| formula | space group | method | electron polaron binding energy [meV] |
|---|---|---|---|
| triclinic CaSc2Cd2As2P2 | P-1, No. 2 | ML-DFT (r2SCAN) | 27 |
| CuBe3InS5 | P1 | ML-DFT (r2SCAN) | 34 |
| cubic Pa3Co3Sb4 | I-43d, No. 220 | ML-DFT (r2SCAN) | 9 |
| monoclinic ordered Mg1.5Zn1.5As2 | Cm, No. 8 | ML-DFT (r2SCAN) | 9 |
| orthorhombic LaIrS3 | Pnma, No. 62 | ML-DFT (r2SCAN) | 26 |
| YIn2O4I | P4/mmm | ML-DFT (r2SCAN) | 54 |
| Na3LaAs2 | Immm | ML-DFT (r2SCAN) | 31 |
| orthorhombic SrB2Te4 | Cccm, No. 66 | ML-r2SCAN+rVV10 and r2SCAN | 11 |
| trigonal Na3LaBi2 | P-3m1, No. 164 | ML-DFT (r2SCAN) | 9 |
| triclinic V3W9F32 | P1, No. 1 | ML-r2SCAN+rVV10 and r2SCAN | 155 |
| tetragonal Li2CdSnS4 | I-42m, No. 121 | ML-r2SCAN+rVV10 and r2SCAN | 36 |
| orthorhombic Sn3P4 | Fdd2, No. 43 | ML-r2SCAN+rVV10 and r2SCAN | 8 |
| monoclinic MgBe2Te3 | Cc, No. 9 | ML-r2SCAN+rVV10 and r2SCAN | 17 |
| tetragonal calcium orthostannate | I4/mmm, No. 139 | ML-DFT (r2SCAN) | 143 |
| monoclinic Y5AgSe8 | C2/m, No. 12 | ML-r2SCAN+rVV10 and r2SCAN | 44 |
| trigonal BaNiO2 | P3m1, No. 156 | ML-DFT (r2SCAN) | 163 |
| tetragonal boron selenide | I41md, No. 109 | ML-r2SCAN+rVV10 and r2SCAN | 10 |
| orthorhombic ordered Ba0.5Sr1.5Ge | Pmc21, No. 26 | ML-DFT (r2SCAN) | 8 |
| NiInO2 | R-3m | ML-DFT (r2SCAN) | 41 |
| orthorhombic CaLaCuTe2S | Cmcm, No. 63 | ML-DFT (r2SCAN) | 28 |
| trigonal SrAg2S2 | P-3m1, No. 164 | ML-r2SCAN+rVV10 and r2SCAN | 25 |
| triclinic Sc2(GeN2)3 | P-1, No. 2 | ML-DFT (r2SCAN) | 123 |
| AcAsS3 | Pna21 | ML-DFT (r2SCAN) | 65 |
| tetragonal K3NpF8 | I4/mmm, No. 139 | ML-DFT (r2SCAN) | 296 |
| Sc4GeO8 | C2/m | ML-DFT (r2SCAN) | 282 |
| monoclinic SnSiTe3 | C2/m, No. 12 | ML-r2SCAN+rVV10 and r2SCAN | 8 |
| hexagonal Sc3CuGeSe7 | P63, No. 173 | ML-DFT (r2SCAN) | 28 |
| tetragonal ScGeNbO6 | P42nm, No. 102 | ML-DFT (r2SCAN) | 236 |
| monoclinic Rb2(OH)Br | P21/m, No. 11 | ML-DFT (r2SCAN) | 98 |
| hexagonal As2Si3O9 | P63/m, No. 176 | ML-r2SCAN+rVV10 and r2SCAN | 254 |
| RbZnAuS2 | Pcca | ML-r2SCAN+rVV10 and r2SCAN | 37 |
| tetragonal Ag2InAlTe4 | I-4, No. 82 | ML-r2SCAN+rVV10 and r2SCAN | 5 |